compound, space group, functional, result
Rb4Ge2Te10Pt4Rh7, No. 20, ML-r²SCAN, resistivity at 300 K 105 μΩ cm
YSe/AlP(001) stack, -, ML-r²SCAN, interface energy 0.22 J/m²